Estimated by a model fitted to DFT

Formula, Space group, System, Theory, Remark, Result
sapphire (Al2O3), -, nearest-neighbor pair of Fe replacing an Al atom and F at an O site, ML-HSE06, -, binding energy (positive if they attract) (Fermi level at the conduction band's bottom) 1.35 eV
4H-SiC, -, Sc_C-Ni_i pair, surrogate HSE06, -, energy released by the reaction Sc_C(+1) + Ni_i(+1) → Sc_C–Ni_i(+2) 0.99 eV
Ge-I, -, Bi_Ge-V_Ge complex, ML-predicted HSE06, shallow levels aren't counted, transition level above valence band (0/-1) 0.18 eV
o-HfO2, Pca21, "nearest-neighbor pair of an extra, interstitial O atom and Nb substituting for Hf", ML-predicted HSE06, shallow levels aren't counted, transition level above valence band (-4/-7) 5.92 eV
rutile SnO2, -, N_i defect next to substitutional N on the O site, surrogate HSE06, shallow levels aren't counted, charge transition level (+2/+1) below the conduction band minimum 1 eV
zinc-blende SiGe, -, "nearest-neighbor pair of interstitial Ni and interstitial Fe, an ordered alloy", ML-predicted HSE06, -, charge-conserving binding energy for Fe_i(0) + Ni_i(0) → Fe_i–Ni_i(0) 0.26 eV
AlN, -, "Pd(i)(+2), wurtzite", ML-HSE06, -, kinetic barrier to long-range diffusion 1.53 eV
monoclinic ZrO2, -, first-neighbour pair formed by one La atom in place of a host Zr atom and the K_i defect, ML-estimated HSE06, -, fixed-charge binding energy for La_Zr(-1) + K_i(+1) → La_Zr–K_i(0) 0.37 eV
beta-Ga2O3, -, nearest-neighbour configuration of a single Li atom replacing Ga and the Ga interstitial, ML-predicted HSE06, shallow levels aren't counted, +3/+2 transition level relative to the CBM (downward) 3.91 eV
C, Fd-3m, complex of As substituting for C and the Nb-on-C substitution at nearest-neighbour separation, estimated HSE06, -, binding energy (positive if they attract) (As_C(+1) + Nb_C(0) → As_C–Nb_C(+1)) -0.37 eV
wurtzite ZnO, -, S_O-F_i complex, ML-HSE06, -, neutral-state association energy 0.41 eV